Approximate values: calculated results with some random noise added.

Within the approximate r²SCAN+rVV10 with HSE06 band edges approximation, the conduction offset (film less substrate) for a film of Al4CO4(110) [Cmc21] on AlN(10-10) [P63mc] takes the value about -0.27 eV.
The predicted unrelaxed work of separation for Ru3Zr on amorphous HfO2 (remark: a learned potential made the glass), using approximate r2SCAN, is 2.86 J/m².
Modelling F on O's site next to N on O's site in HfZrO4 (Pc, an ordered alloy) with approximate PBE0, one finds that the binding energy (positive if they attract) (F_O(+1) + N_O(+1) → F_O–N_O(+2)) is 0.0 eV.
Our approximate dielectric-dependent hybrid + SOC estimate of the electron barrier from the first layer into the second for PbHf0.75Ge0.25O3/PbHfO3 on PbHfO3(001) (remark: this method failed a lab check: barrier for electrons) is 0.1 eV.
At the approximate HSE06 level, the transition level above valence band (-1/-2) for a defect pair of a substitutional Sr impurity at the Zr site and a substitutional Cl impurity at the O site in baddeleyite (zirconium dioxide) is about 4.93 eV.
The approximate HSE06 data give the binding energy (positive if they attract) (between neutral defects) for a defect pair of a substitutional N impurity at the O site and a substitutional F impurity at the O site in zinc oxide as 1.9 eV.
The approximate PBE0 result for the transition level above valence band (0/-1) of a defect pair of a substitutional Ge impurity at the Zr site and a substitutional Al impurity at the Zr site in monoclinic zirconium dioxide is 1.74 eV.
The approximate PBE0 functional places the transition level above valence band (0/-1) for a defect pair of a substitutional Si impurity at the B site and a substitutional Mg impurity at the B site in h-boron nitride (P63/mmc, #194) (remark: the host may rearrange around Mg_B–Si_B(-1)) at 4.42 eV.
We consider P in place of Ge or Si at the interface of Ge on Si(111) (1.95×10¹⁴ per cm²), for which the approximate r2SCAN segregation energy (from the interior of Ge) is about -0.3 eV.
Density functional theory with approximate HSE06 puts the migration barrier (along [0 0 1]) for interstitial C (C_i) diffusion in zircon-type hafnium silicate (I41/amd, #141, charge state +4) at 2.0 eV.
The approximate r2SCAN number for the segregation energy (from the interior of AlN) of As in place of N at the interface of AlN on GaN(0001) (2.85×10¹⁴ per cm²) is about -1.58 eV.
The energy relative to the main interface site (in place of Ge, in the third atomic layer of Si0.25Ge0.75) for Se in place of Ge or Si at the interface of Ge on Si0.25Ge0.75(001) (1.59×10¹⁴ per cm²) (remark: the alloy is an ordered stand-in), according to approximate HSE06, is -0.02 eV.
